| Formula | Symmetry | Case | Method | Remark | Result |
|---|---|---|---|---|---|
| Lu2Sn4O11 | C2/c | Sn on Lu's site | ML-hybrid DFT (HSE06) | further charges may be stable | transition level ε(0/-) measured from the VBM 3.48 eV |
| CrAg2BaS4 | I222 | - | ML-DFT (r2SCAN) | - | shear modulus 14.2 GPa |